| formula | symmetry | theory | result |
|---|---|---|---|
| La3Mg18Sc3Al8Pt18 | R-3m | ML-r²SCAN | Young's modulus 110 GPa |
| CuTi2S4 | Fd-3m | ML-r²SCAN | DOS at EF 0.48 per eV per atom |